Approximate values from a learned model for possibly hypothetical materials

STl [Pnnm] / ML-HSE06 with spin-orbit coupling where it matters, averaged at 300 K, over all directions / ⟨m_h*⟩ (HSE06) 0.54 mₑ
AuCuGa2Se4 [I-42m] / ML-PBEsol / modulus of rigidity 21.9 GPa
amorphous Al52In28P15Mg5 oxide / ML-r2SCAN (remark: a learned potential made the glass) / zero-frequency dielectric constant 9.5
LiPbZnTaO6 [R3] / ML-HSE06 / predicted electronic band gap 3.28 eV
Ca4P4Si [P-43n] / ML-r²SCAN+rVV10 / m_h 1.31 mₑ
Ra4MnFeRuO9 [P1] / ML-r²SCAN+U (remark: without LO-TO splitting) / ω_max(Γ) 671 cm^-1
CH2O2·HF [Pnma] / ML-r²SCAN+rVV10 / effective mass of electrons 4.2 mₑ
BaSi2V2 [P4/mbm] / ML-r2SCAN / modulus of rigidity 44.1 GPa
Y2S3 [C2/m], Zr on Y's site / ML-r²SCAN with HSE06 band edges (remark: further charges may be stable) / (0/1+) defect level above the top of the valence band 2.22 eV
KAuGeS3 [P21/c] / ML-r²SCAN+rVV10 (remark: without LO-TO splitting) / ω_max(Γ) 426 cm^-1
BaFe4O8 (1 2 1) surface [I4/m] / ML-r2SCAN / specific surface energy 0.85 J/m^2
Ba0.5Pb0.5TiO3/Ba0.5Pb0.5Hf0.75Ti0.25O3 on a (001) PbTiO3 substrate / an ML model of a dielectric-dependent hybrid + spin-orbit coupling (remark: this method failed a lab check) / conduction band offset E_c(Ba0.5Pb0.5Hf0.75Ti0.25O3) − E_c(Ba0.5Pb0.5TiO3) 0.79 eV